Formula & Space group & System & Functional & Remark & Result \\
\hline
Al0.375Ga0.625As0.4375Sb0.5625/CdTe on InAs(001) & - & - & ML-HSE06 + SOC & this method failed a lab check & barrier height for holes going from Al0.375Ga0.625As0.4375Sb0.5625 to CdTe 0.23 eV \\
NaCd2AuS4 & P-1 & temperature: 300 & ML-r²SCAN+rVV10 & - & average LTC at room temperature excluding isotope scattering, from r2SCAN Boltzmann transport calculations 1.85 W m-1 K-1 \\
Co3Mg3(TeO6)(PO4)2 & P321 & - & ML-DFT (r2SCAN) & - & optical dielectric constant 3.09 \\
Fe4Cu3Au & I4/mmm & - & ML-DFT (r2SCAN) & - & ΔEf 0.10 eV/atom \\
ZrSi/ZnO (000-1) & - & - & ML-DFT (r2SCAN) & - & areal energy density of the interface -2.31 J/m² \\
LiMg4Zr4Ti2Ni3 & I4/mmm & (110) surface & ML-BEEF-vdW, on RPBE's structures & - & energy of adsorption Ead of oxygen at the BEEF-vdW level -2.99 eV \\
Hg2InGa & I-42d & - & ML-r²SCAN+rVV10 & - & shear modulus 9.8 GPa \\
amorphous SiO2/HfO2 with an oxide layer of 75% B and 25% Ga & - & - & ML-DFT (r2SCAN) & a learned potential made the glass; this method failed a lab check; the HfO2 is largely crystalline & Vt shift -0.067 V \\
sodium bismuth sulfide (NaBiS2) & R-3m & (110) surface & ML-RPBE & - & ΔE_CH3* (RPBE) 1.57 eV \\
BaIn(BO3)F2 & P63/m & O on F's site & ML-hybrid DFT (HSE06) & further charges may be stable & acceptor ionization energy (0/-1) 2.33 eV \\
C2H2SbF3IP & P2_1/c & - & ML-hybrid DFT (HSE06) & - & estimated energy band gap 3.82 eV \\
Y10Sc5Cu3Se24 & Pccm & - & ML-DFT (r2SCAN) & - & ε(0) 18.0 \\
R-3m RbNdS2(10-11) on F-43m GaAs(110) & - & - & ML-r²SCAN+rVV10 with HSE06 band edges & 4f levels left out & barrier height for holes going from RbNdS2 to GaAs -1.25 eV \\
amorphous SiO2/HfO2 with a mixed-oxide dipole layer (50% Bi, 50% Ge) & - & - & ML-DFT (r2SCAN) & a learned potential made the glass; this method failed a lab check; the HfO2 is largely crystalline & Vt shift -0.489 V \\
ScAsS3 & P1 & - & ML-r²SCAN+rVV10 & - & estimated energy band gap 1.11 eV \\
non-crystalline Al0.59Si0.41O1.461N0.162 & - & - & an ML model of a learned potential & - & specific mass 2.68 g/cm^3 \\
CrMnPd14 & P4/mmm & neutral Mn vacancy, Mn-rich regime & ML-DFT (r2SCAN) & - & defect formation energy 2.73 eV \\
amorphous Al67Si22Sc11 oxide & - & - & ML-DFT (r2SCAN) & a learned potential made the glass & formation energy -3.14 eV/atom \\
Zn2SiO5 & Imm2 & - & ML-DFT (r2SCAN) & - & average LTC at room temperature excluding isotope scattering, from r2SCAN Boltzmann transport calculations 6.7 W m-1 K-1 \\
Pb8SZr7O24 & P-1 & (02-1) surface & ML-DFT (r2SCAN) & - & ionization potential 5.41 eV \\
GeWO5 & Cc & - & ML-r²SCAN+rVV10 & - & estimated energy band gap 2.88 eV \\
Hg(ClO3)2 & P2_1 & - & ML-r²SCAN+rVV10 & - & estimated energy band gap 3.46 eV \\
MnInSn2Se4 & P2/m & - & ML-r²SCAN+rVV10 & - & ΔEf -0.53 eV/atom \\
La3Mg2Al & P4/mmm & - & ML-DFT (r2SCAN) & - & bare plasma frequency ωpl 2.80 eV \\
In0.875Al0.125P/Al0.625Ga0.375As0.5Sb0.5 on Hg0.625Mg0.375S(001) & - & - & ML-HSE06 + SOC & this method failed a lab check & barrier height for electrons going from In0.875Al0.125P to Al0.625Ga0.375As0.5Sb0.5 0.52 eV \\
Hf2Be3Bi & R-3m & - & ML-r²SCAN+rVV10 & - & bulk modulus 106 GPa \\
Ca3Mn2O7 & Cc & - & ML-hybrid DFT (HSE06) & - & estimated energy band gap 2.64 eV \\
InBi2Ir2Au & P-62m & - & ML-DFT (r2SCAN) & - & bare plasma frequency ωpl 4.08 eV \\
Ge0.6875Si0.3125/Si0.0625Ge0.84375Sn0.09375 heterojunction on a (001) Si substrate & - & - & ML-HSE06 + SOC & this method failed a lab check & barrier height for electrons going from Si0.3125Ge0.6875 to Si0.0625Ge0.84375Sn0.09375 0.02 eV \\
TbNb6Sn6 & P6/mmm & (11-20) surface & ML-DFT (r2SCAN) & - & WF 3.90 eV \\
CuMg2AlSe4 & I-4 & neutral Se vacancy, Se-rich regime & ML-DFT (r2SCAN) & - & defect formation energy 3.92 eV \\
Cs2SrPbF6 & Fm-3m & paired Cs-on-Sr and Sr-on-Cs antisites, charge: 0 & ML-DFT (r2SCAN) & - & site-exchange energy for two neighboring atoms 1.57 eV \\